# Neural-network predictions for possibly hypothetical materials (not first-principles results)

With ML-r2SCAN+rVV10 with HSE06 band edges, we obtain for R3m NiS(02-21) on F-43m BAs(100) (remark: this method failed a lab check) an n-type barrier height of 1.51 eV. Calculations on a Nb5Se4(100) (I4/m) contact on gallium oxide (0001) (R-3c) with ML-r2SCAN+rVV10 with HSE06 band edges (remark: this method failed a lab check) yield an n-type barrier height of 1.14 eV. Calculations on a molybdenum ditelluride (001) (P21/m) contact on cesium lead bromide (100) (Pm-3m) with ML-r2SCAN+rVV10 with HSE06 band edges (remark: this method failed a lab check) yield an n-type barrier height of 0.98 eV. With ML-r2SCAN+rVV10 with HSE06 band edges, we obtain for a zirconium diboride (0001) (P6/mmm) contact on Ba2ZnSb2(010) (Ibam) (remark: this method failed a lab check) an n-type barrier height of 0.26 eV. With ML-r2SCAN+rVV10 with HSE06 band edges, we obtain for a palladium monotelluride (10-10) (P63/mmc) contact on lead selenide (100) (Fm-3m) (remark: this method failed a lab check) an n-type barrier height of 0.37 eV. With ML-r2SCAN+rVV10 with HSE06 band edges, we obtain for an erbium(0001) (P63/mmc) contact on Mg4Ta2O9(0001) (P-3c1) (remark: this method failed a lab check; 4f levels left out) an n-type barrier height of 0.74 eV. With ML-r2SCAN+rVV10 with HSE06 band edges, we obtain for Fm-3m NbC(100) on P63mc AlN(11-20), fit 3 (remark: this method failed a lab check) an n-type barrier height of 2.82 eV. Calculations on a tungsten(110) (Im-3m) contact on zinc chloride (010) (Pna21) with ML-r2SCAN+rVV10 with HSE06 band edges (remark: this method failed a lab check) yield an n-type barrier height of 1.64 eV. Calculations on Pnma IrGe(001) on Pnnm RuP2(010) with ML-r2SCAN+rVV10 with HSE06 band edges (remark: this method failed a lab check) yield an n-type barrier height of 0.04 eV. Calculations on a HoRh(110) (Pm-3m) contact on rhodium trifluoride (10-14) (R-3c) with ML-r2SCAN+rVV10 with HSE06 band edges (remark: this method failed a lab check; 4f levels left out) yield an n-type barrier height of 1.25 eV. Calculations on an YAg(111) (Pm-3m) contact on MgVO4(110) (C2/m) with ML-r2SCAN+rVV10 with HSE06 band edges (remark: this method failed a lab check) yield an n-type barrier height of 0.56 eV. With ML-r2SCAN+rVV10 with HSE06 band edges, we obtain for a bismuth iridate (111) (Fd-3m) contact on Sr4P2O(001) (I4/mmm), coincidence cell 4 (remark: this method failed a lab check) an n-type barrier height of 1.08 eV. With ML-r2SCAN+rVV10 with HSE06 band edges, we obtain for a titanium nitride (100) (Fm-3m) contact on tin(IV) fluoride (001) (I4/mmm) (remark: this method failed a lab check) an n-type barrier height of 0.04 eV. Calculations on a titanium diselenide (0001) (P-3m1) contact on calcium stannate (10-14) (R-3) with ML-r2SCAN+rVV10 with HSE06 band edges (remark: this method failed a lab check) yield an n-type barrier height of 2.45 eV. Calculations on a NbGa3(101) (I4/mmm) contact on dicalcium silicate (100) (Pnma) with ML-r2SCAN+rVV10 with HSE06 band edges (remark: this method failed a lab check) yield an n-type barrier height of 2.02 eV. With ML-r2SCAN+rVV10 with HSE06 band edges, we obtain for a zirconium monosilicide (010) (Cmcm) contact on hafnium disulfide (0001) (P-3m1) (remark: this method failed a lab check) an n-type barrier height of 0.28 eV.